Crystal; Space group; Case; Theory; Result
Nb4Ge2CN; P-3m1, no. 164; neutral nitrogen-site vacancy (V_N), N-rich conditions; ML-r²SCAN; energy of formation 2.39 eV
Fe2ZrSn; Fm-3m; (111) surface; an ML model of the study of adsorption in HSE06 (starting from r2SCAN+rVV10's structures); O adsorption energy (HSE06) -1.93 eV